Estimates, from a fitted model

# ML-estimated elastic stiffness constant C11 [GPa]; ML-estimated Debye temperature [kelvin]
Cr0.87Fe0.13 345 571
Rb₂AgBiF₆ 75 207
Nb5Mo4 354 358
GdScAs₂ 157 323
RbBaF₃ 71 245
AlCu₃ 146 334
Ba₃CuV₂O₉ 133 336
LaRu4In12 153 248
CeGe₄Sb₁₂ 97 219
Zn₂TaFeO₆ 286 471
Sb₅.₃Te₁.₇Mo₃ [Im-3m, #229] 182 284
Na₂₄Ti₃InAs₁₃ 46.7 260
La5Ga4 78 208
Al₀.₈Co₆.₀₂Fe₀.₃W₀.₈₈ 289 466
HfCoBi 268 284
Zn0.74Fe0.18Mg0.08Ga0.44Al1.56O4 296 702
Rb₀.₉₆K₀.₀₄F 55 228
Ni₀.₄Pd₀.₆ 236 330
TiB₁.₅₇₆Zn₀.₃₉₄ 465 854
LaRhF₆ 59 278
TiB₁₂ 446 1082
FeNi₂Au 193 290
Ba₃Ti₂RuS₉ [P-3m1, #164] 89 265
ZnGe 108 308
Ca0.6La0.4 [P63/mmc] 32.9 189
CoGe₂ [P6₃/mmc, #194] 237 394
Cs₂Er₂Al₃Ag₃S₁₀ 74 230
Ga₃Sc₀.₇₇Hf₀.₂₃ 143 312
Eu₂SiBr₂O₃ 103 250
Mo₃In₇ 162 273
Zr₃Sc₁₄Ge₃ 123 345
BaRh₂Si₂ 185 296